Calculated results with some random noise added

{"formula": "α-Al2O3", "case": "Ca_Al–La_Al", "xc": "approximate hybrid DFT (HSE06)", "(0/-1) acceptor level above the valence band [eV]": 1.53}
{"formula": "diamond (C)", "case": "O_C–P_C", "xc": "approximate hybrid DFT (HSE06)", "(+2/+1) double donor level above the valence band [eV]": 0.89}
{"formula": "cubic In2O3", "case": "N_O–Ti_In", "xc": "approximate hybrid DFT (HSE06)", "(+3/+2) triple donor level above the valence band [eV]": 0.79}
{"formula": "monoclinic Ga2O3", "case": "Ti_Ga–v_O", "xc": "approximate hybrid DFT (HSE06)", "(+3/+1) transition level above the valence band [eV]": 2.62}